formula & symmetry & system & method & remark & result \\
\hline
Hf7FeO16 & P1 & - & ML-r²SCAN & without LO-TO splitting & highest zone-center phonon frequency 763 cm-1 \\
amorphous SiO2/HfO2 with an oxide layer of 75% Ga and 25% Sc & - & - & ML-r²SCAN & a learned potential made the glass; this method failed a lab check; the HfO2 is largely crystalline & threshold shift 0.048 V \\
(Ta,Gd)O$_{x}$-inserted amorphous SiO$_{2}$/HfO$_{2}$ (inserted cations: 75% Ta, 25% Gd) & - & - & ML-r²SCAN & a learned potential made the glass; this method failed a lab check; the HfO2 is largely crystalline & threshold shift -0.173 V \\
Na$_{2}$Mn$_{2}$Se$_{3}$ (sodium manganese selenide) & C2/c & - & ML-r²SCAN & - & shear modulus 15.1 GPa \\
Mn$_{3}$Cd$_{4}$Fe$_{2}$S$_{9}$ (manganese cadmium iron sulfide) & Pca2$_{1}$ & (1 1 1) surface & ML-r²SCAN & - & ionization energy 5.06 eV \\
TaB$_{2}$ on 4H-SiC(000$\bar{1}$) & - & - & ML-r²SCAN & - & interface energy 1.29 J/m² \\
amorphous Sb16Ti84 & - & - & ML-r2SCAN+rVV10 & a learned potential made the glass & formation energy -0.18 eV/atom \\
H2 O5 Pa2(1 3 1) surface & Cmmm & from the bulk band edges & ML-r²SCAN & - & ionization energy 5.89 eV \\
MgPdF$_{6}$ (magnesium palladium fluoride) & R$\bar{3}$ & - & ML-r2SCAN+rVV10 & - & formation energy -2.37 eV/atom \\
Fm$\bar{3}$m Al(100) on a P4$_{1}$2$_{1}$2 TeO$_{2}$(101) substrate & - & - & ML-r2SCAN+rVV10 & this method failed a lab check & work of separation 2.24 J/m² \\
Sm$_{2}$InNi$_{5}$Te (samarium indium nickel telluride) & P$\bar{1}$ & (0 1 0) surface & ML-r²SCAN & - & surface energy 0.92 J/m2 \\
Ca$_{2}$GaAlO$_{5}$ (calcium gallium aluminum oxide) & Ima2 & - & ML-PBE0 & - & static dielectric constant 12.4 \\
amorphous Sn83La17 oxide & - & - & ML-r²SCAN & a learned potential made the glass & static dielectric constant 15.9 \\
Ti-Pt-Rh compound TiPtRh$_{2}$ & Cmcm & V$_\text{Ti}^{0}$, Ti-rich & ML-r²SCAN & - & formation energy 4.69 eV \\
Li$_{5}$Au$_{3}$Hf$_{4}$O$_{12}$ (lithium gold hafnium oxide) & Cmcm & - & ML-r²SCAN & - & shear modulus 52 GPa \\
melt-quenched amorphous antimony-tellurium-selenium-sulfur (55 at.% Sb, 19 at.% Te, 23 at.% Se and 3 at.% S) & - & - & ML-r2SCAN with HSE06's shift & a learned potential made the glass; this method failed a lab check & predicted Tauc gap 0.56 eV \\